compound, space group, system, functional, remark, ionization potential [eV]
tetragonal Sr₅Ca₃InP₇, #115, "(112)-oriented surface, from the bulk band edges", ML-HSE06, -, 3.4
Be2IrO4, I-42d, "(110) surface, from the bulk band edges", ML-HSE06, -, 7.3
YMoO4, C2/c, "(11-1) surface, from the bulk band edges", ML-HSE06, -, 6.2
rhombohedral HoZnPO, #161, "(123̄2)-oriented surface, from the bulk band edges", ML-r²SCAN+U, 4f levels left out, 4.3
monoclinic AgMgAsO₄, #14, "(021)-oriented surface, from the bulk band edges", ML-r2SCAN, -, 6.5
monoclinic CaY₂IrO₆, #14, "(100)-oriented surface, from the bulk band edges", ML-HSE06, -, 3.8
Na6AlSbP2, Fm-3m, "(331) surface, from the bulk band edges", ML-r2SCAN, -, 2.9
orthorhombic Sr₅Sb₄, #64, "(001)-oriented surface, from the bulk band edges", ML-HSE06, -, 2.6